Machine-learning estimates, not calculations

AuSn4(001)/PaIr3(111) by ML-predicted r2SCAN+rVV10 -> work of separation 2.88 J/m²
Cmcm ScGe(111) on Fm-3m Pb(110) by ML-predicted r2SCAN+rVV10 -> work of separation 1.12 J/m²
Tl(0001)/V(110) by ML-predicted r2SCAN+rVV10 -> work of separation 2.17 J/m²
Cu(100)/LaZn(110) by ML-predicted r2SCAN+rVV10 -> work of separation 2.63 J/m²
P63/mmc Ti2GaN(0001) on Fm-3m Rh(111) by ML-predicted r2SCAN+rVV10 -> work of separation 6.23 J/m²
LiTl(110)/tetragonal GeO2(110) by ML-predicted r2SCAN+rVV10 (remark: this method failed a lab check: work of separation) -> work of separation 1.59 J/m²
ZrSe3(001)/GeSb2Te4(0001) by ML-predicted r2SCAN+rVV10 -> work of separation 0.31 J/m²
SnSe(010) (Cmcm)/SrH2(011) by ML-predicted r2SCAN+rVV10 -> work of separation 0.59 J/m²
NiAl(110)/ThP(100) by ML-predicted r2SCAN+rVV10 -> work of separation 1.99 J/m²
P4/mmm MnAl(001) on P21/c Co2Al9(001) by ML-predicted r2SCAN+rVV10 -> work of separation 3.83 J/m²
P-6m2 TaN(10-10) on Cmcm Sr2Ta2O7(010) by ML-predicted r2SCAN+rVV10 (remark: this method failed a lab check: work of separation) -> work of separation 0.86 J/m²
TiSi2(021) (Cmcm)/NiS(02-21) by ML-predicted r2SCAN+rVV10 -> work of separation 1.96 J/m²
Pd(111) in contact with orthorhombic perovskite-structured LaInO3(001) by ML-predicted r2SCAN+rVV10 (remark: this method failed a lab check: a work of adhesion's change between two substrates) -> work of separation 1.68 J/m²
YRh2(100)/CaMg2As2(0001) by ML-predicted r2SCAN+rVV10 (remark: this method failed a lab check: work of separation) -> work of separation 2.13 J/m²
ZnPtF6(12-32)/Na2Se(111) by ML-predicted r2SCAN+rVV10 -> work of separation 0.87 J/m²
AcH2(111)/Sc3InN(111) by ML-predicted r2SCAN+rVV10 -> work of separation 1.69 J/m²